crystal; theory; remark; ΔE_form [eV atom⁻¹]
a-ZrO₀.₂₄N₁.₁₇₃; ML-r2SCAN+rVV10; a learned potential made the glass; -2.06
amorphous Co₆₈Si₉B₂₃ alloy; ML-r2SCAN meta-GGA; a learned potential made the glass; -0.05
amorphous W₆₈Cu₁₈Hf₁₄ alloy; ML-r2SCAN meta-GGA; a learned potential made the glass; 0.35
amorphous Mg₇₁Ni₁₆Al₁₃ alloy; ML-r2SCAN meta-GGA; a learned potential made the glass; -0.02
amorphous Zr45Ti29Si14Y12 oxide; ML-r2SCAN+rVV10; a learned potential made the glass; -3.49
a-Ga₄₄Si₈Te₄₈; ML-r2SCAN+rVV10; a learned potential made the glass; -0.22
amorphous 86.6ZrO₂·5.3Al₂O₃·6.4SrO·1.6Lu₂O₃; ML-r2SCAN+rVV10; a learned potential made the glass; -3.62
amorphous Si51Zr49 oxynitride with 39% N; ML-r2SCAN+rVV10; a learned potential made the glass; -2.48
a-Si₀.₇₄Ge₀.₂₆O₁.₁₂₈N₀.₅₈₁; ML-r2SCAN+rVV10; a learned potential made the glass; -1.95
amorphous 34.1Ta₂O₅·55.1ZrO₂·10.9B₂O₃; ML-r2SCAN+rVV10; a learned potential made the glass; -3.18
amorphous 64.2TiO₂·32.1ZrO₂·3.6Bi₂O₃; ML-r2SCAN+rVV10; a learned potential made the glass; -3.32
a-Nb₀.₆₅Sr₀.₃₅O₁.₇₄₇N₀.₁₅₂; ML-r2SCAN+rVV10; a learned potential made the glass; -2.93